| Compound | Space group | Method | Result |
|---|---|---|---|
| AuN2Te | P-1 | ML-r2SCAN | specific heat c_v at 298 K 0.246 J/(g K) |
| MnGa2SeS3 | P1 | ML-r2SCAN | energy distance to the next-lowest conduction band with the same spin orientation 0.08 eV |
| K2CaCeSe4 | P2/m | ML-r2SCAN | r2SCAN-calculated gap in the absence of spin-orbit effects 0.94 eV |
| junction between Hg0.6875Zn0.3125S0.0625Te0.9375 and CdS0.375Te0.625 on a (001) CdTe substrate | - | ML-HSE06 + SOC | estimated energy gap of CdS0.375Te0.625 1.05 eV |
| Ca2PtCu3Sn4 | P-4m2 | ML-r2SCAN | density of electronic states at ε_F 0.405 per eV per atom |
| CuSb | P63/m | ML-r2SCAN | reflection dip wavelength λ_dip 438 nm |
| Ba3Mg2Cu4Zn2 | P-3m1 | ML-r2SCAN | volume-normalized absorption cross section of a small nanosphere in water (400–700 nm) 31.9 μm²/μm³ |
| Ba3Pd4As8 | Pbam | ML-r2SCAN+rVV10 | single-crystal elastic constant C66 32.3 GPa |
| Zr3AlPd6Pt6W2 | P-6m2 | ML-r2SCAN+rVV10 | reflectance at 650 nm 53.7 % |
| Rb2Mg(SeO3)2 | R-3m | ML-r2SCAN + SOC | valence-band spin splitting Δ_v 0.00 meV |
| Ba6Y3Cu9O20 | P-1 | ML-r2SCAN | magnon bandwidth 478 meV |
| Sr2Ca2Pa3Nb3O19 | P21/m | ML-r2SCAN | reflectance R (hν < E_g) 0.133 |